{"compound": "tin", "space_group": "#227", "system": "isolated Ru impurity", "method": "ML-r2SCAN", "enthalpy of solution from the pure element [eV]": 2.07}